RhMg₂₃Y₆ [Fm3̄m] by ML-r²SCAN → compression modulus 44.2 GPa
Zn₂Cr₂Yb₃P₄ [P3̄m1] by ML-r²SCAN → compression modulus 75 GPa
Pd₂MnY [P4/mmm] by ML-r²SCAN → compression modulus 107 GPa
Ir₃Ni₉Tm₈Ca₄ [P4mm] by ML-r²SCAN → compression modulus 72 GPa